Learned estimates of DFT results for materials that may not exist (not first-principles results):

AlAs0.25Sb0.75/In0.3125Al0.375Ga0.3125As0.5Sb0.5 on InAs0.5Sb0.5(001) | ML-HSE06 + spin-orbit coupling (remark: this method failed a lab check) | barrier height for holes going from AlAs0.25Sb0.75 to In0.3125Al0.375Ga0.3125As0.5Sb0.5: -0.15 eV
GaSb–In0.5625Al0.25Ga0.1875As heterointerface grown on GaAs(001) | ML-HSE06 + spin-orbit coupling (remark: this method failed a lab check) | barrier height for holes going from GaSb to In0.5625Al0.25Ga0.1875As: 1.09 eV
Al0.875Ga0.125As0.5P0.5–Al0.875In0.125As heterointerface grown on AlAs(001) | ML-HSE06 + spin-orbit coupling (remark: this method failed a lab check) | barrier height for holes going from Al0.875Ga0.125As0.5P0.5 to In0.125Al0.875As: -0.20 eV
In0.1875Al0.1875Ga0.625As0.5Sb0.5/Al0.25Ga0.75P0.1875Sb0.8125 on InP(001) | ML-HSE06 + spin-orbit coupling (remark: this method failed a lab check) | barrier height for holes going from In0.1875Al0.1875Ga0.625As0.5Sb0.5 to Al0.25Ga0.75P0.1875Sb0.8125: -0.17 eV
AlAs–Al0.8125In0.1875P heterointerface grown on GaAs(001) | ML-HSE06 + spin-orbit coupling (remark: this method failed a lab check) | barrier height for holes going from AlAs to In0.1875Al0.8125P: 0.30 eV
InAs0.9375P0.0625/In0.625Al0.375As0.625Sb0.375 on In0.625Ga0.375As(001) | ML-HSE06 + spin-orbit coupling (remark: this method failed a lab check) | barrier height for holes going from InAs0.9375P0.0625 to In0.625Al0.375As0.625Sb0.375: -0.24 eV
Ga0.8125Al0.1875N–AlSb heterointerface grown on ZnO(0001) | ML-HSE06 + spin-orbit coupling (remark: this method failed a lab check) | barrier height for holes going from Al0.1875Ga0.8125N to AlSb: -1.58 eV
CdSe–Ga0.875Al0.125Sb heterointerface grown on InAs(001) | ML-HSE06 + spin-orbit coupling (remark: this method failed a lab check) | barrier height for holes going from CdSe to Al0.125Ga0.875Sb: -1.42 eV
Ge0.71875Si0.28125–Cd0.1875Zn0.8125Se heterointerface grown on Si0.96875Ge0.03125(001) | ML-HSE06 + spin-orbit coupling (remark: this method failed a lab check) | barrier height for holes going from Si0.28125Ge0.71875 to Zn0.8125Cd0.1875Se: 1.16 eV
GaSb0.3125As0.6875–In0.5Al0.5As0.125P0.875 heterointerface grown on In0.625Al0.375As(001) | ML-HSE06 + spin-orbit coupling (remark: this method failed a lab check) | barrier height for holes going from GaAs0.6875Sb0.3125 to In0.5Al0.5As0.125P0.875: 0.82 eV
Ge–Si0.84375Ge0.125Sn0.03125 heterointerface grown on Si0.1875Ge0.8125(001) | ML-HSE06 + spin-orbit coupling (remark: this method failed a lab check) | barrier height for holes going from Ge to Si0.84375Ge0.125Sn0.03125: 0.53 eV
Ga0.5Al0.5As–In0.5Ga0.5As0.8125P0.1875 heterointerface grown on GaSb(110) | ML-HSE06 + spin-orbit coupling (remark: this method failed a lab check) | barrier height for holes going from Al0.5Ga0.5As to In0.5Ga0.5As0.8125P0.1875: -0.06 eV